Approximate values from a learned model (not first-principles results).

BiNa2SbS4 in P2_1/m | ML-DFT-r2SCAN | electronic permittivity by r2SCAN: 7.85
Cs2Cu3O4 in R-3m | ML-r2SCAN+U and HSE06 | electronic permittivity: 3.71